Estimates, from a fitted model

Each compound, then its ML-estimated band gap E_g [eV]
Cd3S3O10: 5.10
Ga1.95Al0.05O3 (space group C2/m): 4.92
CsBaAsSe4: 2.01
Sm0.46B1.54Se2.5S0.5: 2.02
CBr0.1Cl3.9: 5.30
Cs3ScH6S6 (space group R-3c): 3.23
MgNb2Cu3O9: 2.41
Hf0.95Te0.05S2: 1.78
Sr2GaPO6: 5.33
Pr0.26La0.74TiO3: 0.36
O2RbY: 5.58
Rb2Na2GeO4 (space group P-1): 4.40
KNaGe2Se5: 2.32
Sn2Bi2Te4Se: 0.32
Lu4Ti(STe)4 (space group C2/m): 0.16
Co2.5Ni0.5O4: 1.29
CuBi(PS3)2: 1.48
LaMn0.9Mg0.1AsO: 1.02
SrCa2P2: 2.23
HfNiPb: 0.33
KGd0.95Er0.05S2: 3.75
K0.25Ag0.75F: 3.20
Ho2NiI8: 1.94
Sr0.92Ba0.08Mn2P2: 0.76